Estimated by a model fitted to DFT

When I-4 ZnGa2Se4(001) with a Fm-3m TaN(100) overlayer is calculated with surrogate r²SCAN+rVV10 (remark: this method failed a lab check: work of separation), the work of separation is 1.49 J/m². When P6_3/mmc AuSn(10-11) with a Fm-3m LaSb(100) overlayer is calculated with surrogate r²SCAN+rVV10, the work of separation is 1.28 J/m². We ran surrogate r²SCAN+rVV10 on Pnma Ni2Ge(001) with a Fd-3m PrPt2(100) overlayer and found that its work of separation is 3.39 J/m². When Cu3Au(111) bonded to YF3(010) (β-YF3 type) is calculated with surrogate r²SCAN+rVV10 (remark: this method failed a lab check: a work of adhesion's change between two substrates), the work of separation is 0.38 J/m². When Pm-3m BaSnO3(100) with a Pm-3m LaZn(100) overlayer is calculated with surrogate r²SCAN+rVV10 (remark: this method failed a lab check: work of separation), the work of separation is 3.4 J/m². When P2_1/m Ta2Se3(10-1) with an Im-3m Cs(110) overlayer is calculated with surrogate r²SCAN+rVV10, the work of separation is 0.79 J/m². We ran surrogate r²SCAN+rVV10 on Pmmm KAuO2(010) with an I4/mcm KN3(001) overlayer and found that its work of separation is 0.23 J/m². We ran surrogate r²SCAN+rVV10 on Fm-3m HoAs(100) on P6/mmm TiB2(10-11) and found that its work of separation is 1.88 J/m². When F-43m ThNiSn(110) with an I4/mmm Hf3Te2(001) overlayer is calculated with surrogate r²SCAN+rVV10 (remark: this method failed a lab check: work of separation), the work of separation is 0.85 J/m². When F-43m LiZnP(110) with a Pnma SrRuO3(100) overlayer is calculated with surrogate r²SCAN+rVV10 (remark: this method failed a lab check: work of separation), the work of separation is 1.69 J/m². We ran surrogate r²SCAN+rVV10 on I4/m Zr5Te4(100) with a Fdd2 Y3Ge5(011) overlayer and found that its work of separation is 1.06 J/m². We ran surrogate r²SCAN+rVV10 on C2/c BiVO4(010) with a Pm-3m NdZn(100) overlayer (remark: this method failed a lab check: work of separation) and found that its work of separation is 2.7 J/m². We ran surrogate r²SCAN+rVV10 on Pm-3m CsBr(110) with a Pm-3m VIr3(110) overlayer (remark: this method failed a lab check: work of separation) and found that its work of separation is 0.68 J/m². When Cmc2_1 BaZnF4(010) with a Fm-3m VN(100) overlayer is calculated with surrogate r²SCAN+rVV10 (remark: this method failed a lab check: work of separation), the work of separation is 0.7 J/m². When P4/nmm SnO(001) with a Fm-3m ScSb(100) overlayer is calculated with surrogate r²SCAN+rVV10 (remark: this method failed a lab check: work of separation), the work of separation is 0.39 J/m². We ran surrogate r²SCAN+rVV10 on I4/mmm Sr2TiO4(001) with a Pa-3 FeS2(100) overlayer and found that its work of separation is 0.77 J/m². When Fm-3m Au(110) with a P6_3/mmc Er(0001) overlayer is calculated with surrogate r²SCAN+rVV10, the work of separation is 3.79 J/m². When I4/mmm Rb2CaH4(001) with a P4_2/mnm IrO2(110) overlayer is calculated with surrogate r²SCAN+rVV10 (remark: this method failed a lab check: work of separation), the work of separation is 0.66 J/m². When Pnma SrV2O6(100) with a P6_3/mmc C(0001) overlayer is calculated with surrogate r²SCAN+rVV10 (remark: this method failed a lab check: work of separation), the work of separation is 0.29 J/m². We ran surrogate r²SCAN+rVV10 on I4/m Nb5Te4(110) with a P-3m1 TiSe2(0001) overlayer and found that its work of separation is 0.46 J/m². When Fm-3m Co(110) on P4/mmm Ba2Nb5O9(001) is calculated with surrogate r²SCAN+rVV10, the work of separation is 2.02 J/m². We ran surrogate r²SCAN+rVV10 on F-43m BeSe(110) with a Fm-3m ErSb(100) overlayer (remark: this method failed a lab check: work of separation) and found that its work of separation is 0.42 J/m². When P6_3/mmc TiSe(10-10) with an I4/m Ti5Se4(110) overlayer is calculated with surrogate r²SCAN+rVV10, the work of separation is 1.06 J/m². We ran surrogate r²SCAN+rVV10 on P4/nmm CaHBr(001) on P63/m Si3N4(10-10) and found that its work of separation is 0.31 J/m². When Sr(001) on Ga2O3(11−20) (corundum structure) is calculated with surrogate r²SCAN+rVV10 (remark: this method failed a lab check: a work of adhesion's change between two substrates), the work of separation is 1.86 J/m². We ran surrogate r²SCAN+rVV10 on P4mm BaTiO3(100) with a P-6m2 MoP(10-10) overlayer (remark: this method failed a lab check: work of separation) and found that its work of separation is 1.15 J/m². We ran surrogate r²SCAN+rVV10 on CuPd(110) bonded to Sr-terminated SrHfO3(101) (orthorhombic perovskite type) (remark: this method failed a lab check: a work of adhesion's change between two substrates) and found that its work of separation is 1.43 J/m². When P-3m1 MgBr2(0001) on R-3m RbLuSe2(10-14) is calculated with surrogate r²SCAN+rVV10, the work of separation is 0.22 J/m². We ran surrogate r²SCAN+rVV10 on R-3m Bi(0001) on R-3m RbTbS2(10-11) (remark: this method failed a lab check: work of separation) and found that its work of separation is 0.25 J/m². When P2_12_12_1 GeF2(100) with a Cmcm Ta3N5(001) overlayer is calculated with surrogate r²SCAN+rVV10, the work of separation is 1.41 J/m². When Fd-3m LaNi2(111) with a Fm-3m Co(100) overlayer is calculated with surrogate r²SCAN+rVV10, the work of separation is 2.91 J/m². When Sc(0001) bonded to TiN(110) (rock salt type) is calculated with surrogate r²SCAN+rVV10 (remark: this method has passed no lab check, and failed one on pairs that react), the work of separation is 4.05 J/m².